Machine-learning estimates for known or invented materials

Crystal  Space group  Case  Functional  Remark  Transition level above valence band (0/-1) [eV]
orthorhombic Pt2MgO5  Pbcn  nitrogen dopant on an oxygen site  ML-HSE06  further charges may be stable  1.51
triclinic Al2CaSi2O8  P-1  lithium dopant on a calcium site  ML-DD-RSH-CAM  further charges may be stable  2.65
triclinic Al11O15N  P1  magnesium dopant on an aluminum site  ML-r2SCAN with HSE06 band edges  further charges may be stable  1.90
tetragonal ordered CuIn0.5Al0.5S2  I-4  antisite sulfur on the copper sublattice  ML-HSE06  further charges may be stable  0.83
monoclinic ordered ZnSnAs0.5P1.5  C2  nickel dopant on a tin site  ML-r2SCAN with HSE06 band edges  further charges may be stable  0.37
Ca5Se4S  I-42d  Li on Ca's site  ML-HSE06  further charges may be stable  0.63
monoclinic RuGeS  P21/c  phosphorus dopant on a sulfur site  ML-r2SCAN with HSE06 band edges  further charges may be stable  0.10
monoclinic CaSe2C2N2  C2/c  nitrogen interstitial  ML-HSE06  further charges may be stable  1.77
monoclinic Ga7BN8  Cm  carbon dopant on a nitrogen site  ML-HSE06  further charges may be stable  1.09
AlGa3N4  P3m1  Si on Ga's site  ML-HSE06  further charges may be stable  3.91
hexagonal CuDy3GeSe7  P63  nitrogen dopant on a selenium site  ML-r2SCAN with HSE06 band edges  further charges may be stable; 4f levels left out  0.30
cubic TaAg3S4  P-43m  nitrogen dopant on a sulfur site  ML-HSE06  further charges may be stable  0.76
As2S3  P21/c  Sn on As's site  ML-r2SCAN+rVV10 with HSE06 band edges  further charges may be stable  1.03
TiO2  P42/mnm  Nb on Ti's site  ML-PBE0  further charges may be stable  3.44
hexagonal InP  P63mc  sulfur dopant on a phosphorus site  ML-r2SCAN+rVV10 with HSE06 band edges  further charges may be stable  1.70
orthorhombic ordered SnSe0.5S0.5  Pmc21  fluorine dopant on a sulfur site  ML-HSE06  further charges may be stable  1.04
orthorhombic VMgCuO4  Cmcm  antisite copper on the magnesium sublattice  ML-HSE06  further charges may be stable  1.45
Al2AsP  P-4m2  O on P's site  ML-DD-RSH-CAM  further charges may be stable  1.65
monoclinic Ca5SrO6  C2/m  lithium dopant on a strontium site  ML-DD-RSH-CAM  further charges may be stable  1.77
monoclinic HgCu2SiTe2Se2  C2  vacant selenium site  ML-DD-RSH-CAM  further charges may be stable  0.87
tetragonal BeMgGe2P4  I-4  nickel dopant on a germanium site  ML-r2SCAN with HSE06 band edges  further charges may be stable  0.78
triclinic GaSe2  P1  nitrogen dopant on a selenium site  ML-r2SCAN+rVV10 with HSE06 band edges  further charges may be stable  0.51
monoclinic Mo12LuGd7O48  Cm  vacant lutetium site  ML-r2SCAN with HSE06 band edges  further charges may be stable  1.74
Tb3ZrInPb3O11  P-1  O vacancy  ML-DD-RSH-CAM  further charges may be stable; 4f levels left out  3.87
cubic IrNa2F6  Fm-3m  hydrogen interstitial  ML-HSE06  further charges may be stable  2.89
monoclinic SrSnP2O8  C2/c  barium dopant on a strontium site  ML-DD-RSH-CAM  further charges may be stable  7.21
K6Na3GaSb4  P63/mmc  Mn on Ga's site  ML-HSE06  further charges may be stable  0.65
trigonal GaBaLiF6  P312  antisite lithium on the fluorine sublattice  ML-HSE06  further charges may be stable  7.45
Sr4RhTaO8  Cmmm  N on O's site  ML-r2SCAN with HSE06 band edges  further charges may be stable  1.11
tetragonal PaNaP2  I-4m2  aluminum dopant on a protactinium site  ML-r2SCAN with HSE06 band edges  further charges may be stable  0.22
triclinic ordered Hf0.25Zr0.75O2  P1  niobium dopant on a zirconium site  ML-r2SCAN with HSE06 band edges  further charges may be stable  4.23
CdGaSbSe  R3m  C on Sb's site  ML-DD-RSH-CAM  further charges may be stable  0.00